Properties predicted by machine learning for materials that may not exist:

Formula  Symmetry  Method  ε2 at 0.75 eV excluding the intraband (Drude) term
Rh3BiIn3Zn6Sr12  P-4m2, No. 115  ML-DFT (r2SCAN)  38.1